Estimated by a model fitted to DFT

ML-estimated r2SCAN+rVV10 run on Fd3̄m ZnRh₂O₄(100)/I4/m Ba₂CaWO₆(110) junction finished: work of separation (WoS) = 2.27 J/m2
ML-estimated r2SCAN+rVV10 run on Im3̄m Nb(111)/Pnnm InS(101) junction (remark: this method failed a lab check: work of separation) finished: work of separation (WoS) = 3.09 J/m2
ML-estimated r2SCAN+rVV10 run on P6/mmm LaGa₂(101̄2)/Fd3̄m LaMg₂(110) junction finished: work of separation (WoS) = 2.17 J/m2
ML-estimated r2SCAN+rVV10 run on Pm3̄m RuAl(100)/F4̄3m SiC(110) junction (remark: this method failed a lab check: work of separation) finished: work of separation (WoS) = 5.11 J/m2
ML-estimated r2SCAN+rVV10 run on F-43m DyNiSb(110) on R-3m B6As(10-11) finished: work of separation (WoS) = 2.51 J/m2
ML-estimated r2SCAN+rVV10 run on P4̄3m Cu₃NbS₄(100)/I4̄2d CuBSe₂(101) junction finished: work of separation (WoS) = 0.78 J/m2
ML-estimated r2SCAN+rVV10 run on P6/mmm TaB₂(101̄2)/R3̄m Bi₂Te₃(0001) junction (remark: this method failed a lab check: work of separation) finished: work of separation (WoS) = 1.59 J/m2
ML-estimated r2SCAN+rVV10 run on Fm3̄m TaN(100)/Im3̄m Ta(110) junction finished: work of separation (WoS) = 3.64 J/m2